Learned estimates of DFT results for known or invented materials

Task: estimate the ML-r²SCAN+rVV10 result for amorphous Sn69W22Y9 oxide (remark: a learned potential made the glass).
Answer: density 6.47 g/cm³

Q: What does ML-r²SCAN+rVV10 give for Sn-P-In-Zr-O glass (cation ratio Sn:P:In:Zr = 49:25:13:13) (remark: a learned potential made the glass)?
A: The density is 5.35 g/cm³.

Task: estimate the ML-r²SCAN+rVV10 result for (Sn0.5Te0.42Hf0.08)O2 glass (remark: a learned potential made the glass).
Answer: density 6.17 g/cm³

Task: estimate the ML-r²SCAN+rVV10 result for Si-P-Al-O glass (cation ratio Si:P:Al = 75:20:5) (remark: a learned potential made the glass).
Answer: density 2.28 g/cm³

Task: estimate the ML-r²SCAN+rVV10 result for B-Si-Ta-O glass (cation ratio B:Si:Ta = 66:18:16) (remark: a learned potential made the glass).
Answer: density 3.11 g/cm³

Task: estimate the ML-DFT-r2SCAN result for nickel-hafnium-scandium-phosphorus glass (59 at.% Ni, 17 at.% Hf, 6 at.% Sc and 18 at.% P) (remark: a learned potential made the glass).
Answer: density 9.28 g/cm³

Q: What does ML-r²SCAN+rVV10 give for amorphous W37Te36Pb27 oxide (remark: a learned potential made the glass)?
A: The density is 6.76 g/cm³.

Q: What does ML-r²SCAN+rVV10 give for amorphous Ba51Al49 oxynitride with 48% N (remark: a learned potential made the glass)?
A: The density is 4.60 g/cm³.

Task: estimate the ML-r²SCAN+rVV10 result for Te-doped B2O3 glass (19 cation % Te) (remark: a learned potential made the glass).
Answer: density 2.93 g/cm³

Task: estimate the ML-DFT-r2SCAN result for amorphous Co80B10Hf10 (remark: a learned potential made the glass).
Answer: density 9.74 g/cm³

Q: What does ML-r²SCAN+rVV10 give for gallium-germanium-selenium-sulfur glass (33 at.% Ga, 29 at.% Ge, 31 at.% Se and 7 at.% S) (remark: a learned potential made the glass)?
A: The density is 4.86 g/cm³.

Task: estimate the ML-r²SCAN+rVV10 result for amorphous Ge50Sb5Se31Te14 (remark: a learned potential made the glass).
Answer: density 5.11 g/cm³

Q: What does ML-r²SCAN+rVV10 give for Ta-Sc-Mg-O glass (cation ratio Ta:Sc:Mg = 67:22:11) (remark: a learned potential made the glass)?
A: The density is 6.90 g/cm³.

Task: estimate the ML-r²SCAN+rVV10 result for amorphous Al55Si45 oxide (remark: a learned potential made the glass).
Answer: density 2.66 g/cm³

Q: What does ML-r²SCAN+rVV10 give for Zn-Ta-Sn-O glass (cation ratio Zn:Ta:Sn = 61:23:16) (remark: a learned potential made the glass)?
A: The density is 6.70 g/cm³.

Task: estimate the ML-r²SCAN+rVV10 result for arsenic-tellurium-selenium glass (44 at.% As, 34 at.% Te and 22 at.% Se) (remark: a learned potential made the glass).
Answer: density 5.03 g/cm³